Machine-learning estimates, not calculations

A pair made of a H interstitial and a Te substitutional on F in cubic CaF$_2$ was studied in surrogate HSE06 (remark: shallow levels aren't counted), where its ε(+1/0) − E$_v$ equals 3.27 eV. Within ML-predicted HSE06, Cd on Hf's site next to Mn on Hf's site in monoclinic HfO2 (space group P21/c) (remark: shallow levels aren't counted) is found to have an ε(−1/−2) − E$_v$ of 1.69 eV. Within ML-HSE06, a pair made of interstitial C and a Sc substitutional on C in 4H-SiC (remark: shallow levels aren't counted) is found to have an ε(−1/−2) − E$_v$ of 3.1 eV. A pair made of a vanadium interstitial and an In substitutional on Si in beta-Si$_3$N$_4$ was studied in ML-estimated HSE06 (remark: shallow levels aren't counted), where its ε(−1/−2) − E$_v$ equals 5.37 eV. Within surrogate HSE06, Ge on Cu's site next to Ge on Cu's site in Cu2O (space group Pn-3m) (remark: shallow levels aren't counted) is found to have an ε(+2/+1) − E$_v$ of 0.99 eV. Within ML-estimated HSE06, a pair made of a N interstitial and a Ta substitutional on La in hexagonal La$_2$O$_3$ (remark: shallow levels aren't counted) is found to have an ε(−1/−3) − E$_v$ of 5.13 eV. Within surrogate HSE06, a pair made of a K substitutional on Si and a C substitutional on N in sinoite (Si$_2$N$_2$O) (remark: shallow levels aren't counted) is found to have an ε(−3/−4) − E$_v$ of 4.81 eV. A pair made of interstitial O and an As substitutional on Al in corundum (Al$_2$O$_3$) was studied in ML-predicted HSE06 (remark: shallow levels aren't counted), where its ε(0/−2) − E$_v$ equals 4.85 eV. Within surrogate HSE06, Ge on Ce's site next to Sn on Ce's site in ceria (CeO2) (space group Fm-3m) (remark: shallow levels aren't counted) is found to have an ε(0/−2) − E$_v$ of 3.09 eV. A pair made of a Na interstitial and a Cl interstitial in diamond cubic Si (space group Fd$\bar{3}$m) was studied in ML-predicted HSE06 (remark: shallow levels aren't counted), where its ε(+2/+1) − E$_v$ equals 0.7 eV. A pair made of a Si substitutional on Ga and a Se substitutional on O in monoclinic Ga1 In1 O4 Zn1 (space group P2/m) (chemically ordered alloy) was studied in estimated HSE06 (remark: shallow levels aren't counted), where its ε(+2/+1) − E$_v$ equals 0.53 eV. A pair made of a Ga substitutional and an Ag substitutional in cubic C (space group Fd$\bar{3}$m) was studied in estimated HSE06 (remark: shallow levels aren't counted), where its ε(0/−1) − E$_v$ equals 2.17 eV. Within ML-predicted HSE06, interstitial Li next to interstitial O in wurtzite GaN (space group P63mc) (remark: shallow levels aren't counted) is found to have an ε(+1/−1) − E$_v$ of 2.14 eV. A pair made of a Mg substitutional on Si and a Ge substitutional on Hf in hafnon (HfSiO$_4$) was studied in surrogate HSE06 (remark: shallow levels aren't counted), where its ε(−1/−2) − E$_v$ equals 1.74 eV. Within estimated HSE06, a pair made of a Li interstitial and a Ga vacancy in beta-Ga$_2$O$_3$ (remark: shallow levels aren't counted) is found to have an ε(−1/−2) − E$_v$ of 1.71 eV. A pair made of a vanadium interstitial and a P substitutional on Sn in rutile SnO$_2$ was studied in ML-predicted HSE06 (remark: shallow levels aren't counted), where its ε(+4/+3) − E$_v$ equals 1.72 eV.